Values estimated by a neural network for known or invented materials (not first-principles results)

At the ML-HSE06 on a learned potential's paths level, V_{O} migration in SrNb₂O₆ (space group C222₁) (ion charge: -2, path: the easiest) shows an activation energy for migration of 0.87 eV.
At the ML-r²SCAN level, MgPt₂Mn (space group P4/mmm) shows an estimated band-gap energy of 0.00 eV.